# Approximate values from a learned model for known or invented materials

Rb2GaAs2 (P21/c) by ML-r2SCAN+rVV10 => theoretical minimum κL 0.322 W m-1 K-1
Ti2Ge2Al (I4/mmm) by ML-DFT (r2SCAN) => bulk modulus B 124 GPa
tetragonal TaAs(001)/cubic FeS2(100) stack by ML-r2SCAN+rVV10 with HSE06 band edges (remark: this method failed a lab check) => p-type Schottky barrier height 1.81 eV
Y6IrCl10 (P-1) by ML-r2SCAN+rVV10 => formation energy with SOC -2.26 eV/atom
NbP2Ag (P4/mmm) by ML-DFT (r2SCAN) => ε1 at 633 nm 5.9
La3GaO6 (Cmc21) by ML-r2SCAN+U and HSE06 => maximum thickness-mode electromechanical coupling coefficient k_t² 0.02 %
O8H10Cl3PTi (P-1) by ML-r2SCAN+rVV10 shifted to the HSE06 gap => ideal solar cell efficiency for a 0.5 μm thick absorber with direct absorption only 0.1 %
Ni3Pt2Cu (C2/m) by ML-DFT (r2SCAN) => ε1 at 633 nm -15.0